Surrogate-model predictions

compound; system; theory; result
theta-Al2O3; Be_Al-N_O complex; estimated HSE06; binding energy (positive if they attract) (Be_Al(0) + N_O(+1) → Be_Al–N_O(+1)) 1.62 eV
wurtzite ZnO; complex of P on the Zn site and Si in place of one Zn atom; ML-HSE06; binding energy, neutral complex from neutral partners -0.79 eV